Predictions of a model fitted to DFT (not calculations):

crystal; symmetry; theory; estimated slope of the minimum direct gap vs. ln(V/V_0) [eV]
Sr3CaIrO6; R-3c; ML-r2SCAN meta-GGA; 1.1
BaMgPbO4; P1; ML-r2SCAN+U; -1.4
FrAlO2; Fd-3m; ML-r2SCAN meta-GGA; -7.9
SiSeTe; P2_1/c; ML-r2SCAN+rVV10; 2.4
Cs2Te3P5; Fmmm; ML-r2SCAN+rVV10; 1.4
LiGa3Ag2Pt3O12; Imma; ML-r2SCAN+U; -1.9
CaNiMo3O8; C2/m; ML-r2SCAN+U; 1.1
ZrP2Se7; Fddd; ML-r2SCAN+rVV10; 1.1
CoFeVO5; Pnma; ML-r2SCAN meta-GGA; 1.9
CaAs2O6; P-31m; ML-r2SCAN meta-GGA; -7.2
Sb2Zr8O19; P-4m2; ML-r2SCAN meta-GGA; 2.3
Li5BiO; P2_1/c; ML-r2SCAN meta-GGA; -1.7
CaSb2F12; P-1; ML-r2SCAN+rVV10; 0.4
CaTiO3; R-3c; ML-r2SCAN meta-GGA; -2.5
La3Nb2O9; P-1; ML-r2SCAN meta-GGA; 1.0
Li2Al8Ag6Te3S13; C2/m; ML-r2SCAN meta-GGA; -1.0
CrZr3O6; Cmmm; ML-r2SCAN+U; 2.9
FrK2Mn3O12; C2/c; ML-r2SCAN meta-GGA; 0.5
Li5ReO6; C2/m; ML-r2SCAN meta-GGA; -0.5
KGaCl4; Pnma; ML-r2SCAN+rVV10; -0.3
Al4Cr2O9; Pbam; ML-r2SCAN meta-GGA; -1.7
CaAgScI6; P42nm; ML-r2SCAN meta-GGA; 0.9
Ge3Te2Se; P-3m1; ML-r2SCAN+rVV10; 4.0